Estimated by a model fitted to DFT

## monoclinic HfO2 (space group P21/c), nearest-neighbour configuration of one Ca atom in place of a host Hf atom and substitutional Cu on the Hf site
surrogate HSE06 results
binding energy with the Fermi level at mid-gap: -0.36 eV

## alpha-Al2O3, nearest-neighbour configuration of an interstitial F atom and C substituting for Al
surrogate HSE06 results
reaction energy gain for C_Al(+1) + F_i(+1) → C_Al–F_i(+2): 1.35 eV

## diamond cubic Si, interstitial Mn next to interstitial Na
ML-estimated HSE06 results
fixed-charge binding energy (q = +1): 0.26 eV

## 3C-SiC (space group F-43m), one Na atom in an interstitial position as a nearest neighbour of B substituting for Si
surrogate HSE06 results
binding energy of the neutral pair: 2.79 eV

## beta-Ga2O3, substitutional Ca on the Ga sublattice paired with Mo at a Ga site
surrogate HSE06 results
E_B (neutral): 2.9 eV